Within ML-r2SCAN, ZnMn7Sb8S14Br8 (C2/m) is found to have a mh of 3.3 m0.
Within ML-r2SCAN, Co3YBa2O6 (P4/mmm) is found to have a mh of 2.08 m0.
C2H7NO3S (P21/c) was studied in ML-r2SCAN+rVV10, where its mh equals 10.7 m0.
Within ML-r2SCAN+rVV10, Ba2Cs2O3 (C2/c) is found to have a mh of 3.15 m0.